Estimates for ideal, clean interfaces

Cs (110)/Ca2Ga2O5 (010) junction by ML-predicted r2SCAN+rVV10 (remark: this method failed a lab check: work of separation) → work of separation per unit area 0.9 J m⁻²
P6/mmm MgB2(10-11) on Pnnm RuP2(001) by ML-predicted r2SCAN+rVV10 (remark: this method failed a lab check: work of separation) → work of separation per unit area 2.4 J m⁻²
I-42d CuPN2(110) on Ama2 Sr2SnS4(010) by ML-predicted r2SCAN+rVV10 → work of separation per unit area 0.7 J m⁻²
OsSb2 (010)/HgCdO2 (010) junction by ML-predicted r2SCAN+rVV10 → work of separation per unit area 0.8 J m⁻²
Ca3SiO (100)/CaO2H2 (0001) junction by ML-predicted r2SCAN+rVV10 → work of separation per unit area 0.8 J m⁻²
Pt2Si (100)/Zn2SnO4 (001) [spinel (100)] junction by ML-predicted r2SCAN+rVV10 (remark: this method failed a lab check: work of separation) → work of separation per unit area 1.7 J m⁻²
P-62m Pt2Ge(10-11) on P213 RhSi(100) by ML-predicted r2SCAN+rVV10 → work of separation per unit area 2.9 J m⁻²
Hf3Ge (100)/SrMoO4 (001) junction by ML-predicted r2SCAN+rVV10 (remark: this method failed a lab check: work of separation) → work of separation per unit area 2.1 J m⁻²
Pm-3m ThTe(110) on P3221 SiO2(10-10) by ML-predicted r2SCAN+rVV10 (remark: this method failed a lab check: work of separation) → work of separation per unit area 2.8 J m⁻²
FePd (001)/CuAl2 (211) junction by ML-predicted r2SCAN+rVV10 → work of separation per unit area 3.6 J m⁻²
RuB2 (100)/Te4O9 (0001) junction by ML-predicted r2SCAN+rVV10 (remark: this method failed a lab check: work of separation) → work of separation per unit area 1.6 J m⁻²
K2Se (110)/MgO2H2 (0001) junction by ML-predicted r2SCAN+rVV10 → work of separation per unit area 0.4 J m⁻²
Fe (110)/GaF3 (01-12) junction by ML-predicted r2SCAN+rVV10 (remark: this method failed a lab check: work of separation) → work of separation per unit area 1 J m⁻²
FeNi3 (110)/TaO2 (100) junction by ML-predicted r2SCAN+rVV10 → work of separation per unit area 2 J m⁻²
YPt2 (110)/CoGa (110) junction by ML-predicted r2SCAN+rVV10 → work of separation per unit area 3.1 J m⁻²
film of Os (0001) on orthorhombic perovskite-type LaGaO3 (010) by ML-predicted r2SCAN+rVV10 (remark: this method failed a lab check: a work of adhesion's change between two substrates) → interface separation energy 2.4 J m⁻²
Th (100)/HfB2 (11-20) junction by ML-predicted r2SCAN+rVV10 → work of separation per unit area 3.9 J m⁻²
Be (0001)/InGaO3 (0001) junction by ML-predicted r2SCAN+rVV10 (remark: this method failed a lab check: work of separation) → work of separation per unit area 2.5 J m⁻²
RbAlF4 (100)/Ag3PS4 (010) junction by ML-predicted r2SCAN+rVV10 → work of separation per unit area 0.3 J m⁻²
Ni3Ge (100)/Bi2Ru2O7 (100) junction by ML-predicted r2SCAN+rVV10 → work of separation per unit area 2.4 J m⁻²
F-43m TmNiSb(100) on C2/m SrBi2O4(100) by ML-predicted r2SCAN+rVV10 → work of separation per unit area 1 J m⁻²
Ni (111)/MoP (10-11) junction by ML-predicted r2SCAN+rVV10 → work of separation per unit area 4.3 J m⁻²
I4/mcm TiSb2(101) on Fm-3m NdSb(100) by ML-predicted r2SCAN+rVV10 → work of separation per unit area 1.1 J m⁻²
monoclinic MoO2 (100)/CoSi2 (111) junction by ML-predicted r2SCAN+rVV10 → work of separation per unit area 1.7 J m⁻²
IrO2 (101)/Mo2C (010) junction by ML-predicted r2SCAN+rVV10 → work of separation per unit area 4.2 J m⁻²
SnO (001)/FeSe2 (101) junction by ML-predicted r2SCAN+rVV10 → work of separation per unit area 0.3 J m⁻²
NiAl (110)/V8N (100) junction by ML-predicted r2SCAN+rVV10 → work of separation per unit area 4.3 J m⁻²
film of La (111) on rock salt-type HfC (110) by ML-predicted r2SCAN+rVV10 (remark: this method has passed no lab check, and failed one on pairs that react) → interface separation energy 3.7 J m⁻²
HfMo2 (100)/ZrSi2 (010) junction by ML-predicted r2SCAN+rVV10 → work of separation per unit area 5.2 J m⁻²
LiPb (01-12)/Pb3O4 (100) junction by ML-predicted r2SCAN+rVV10 (remark: this method failed a lab check: work of separation) → work of separation per unit area 1.6 J m⁻²
cubic ZnS (110)/SnTe (110) junction by ML-predicted r2SCAN+rVV10 → work of separation per unit area 0.3 J m⁻²
MoC (11-20)/ThOTe (001) junction by ML-predicted r2SCAN+rVV10 (remark: this method failed a lab check: work of separation) → work of separation per unit area 0.9 J m⁻²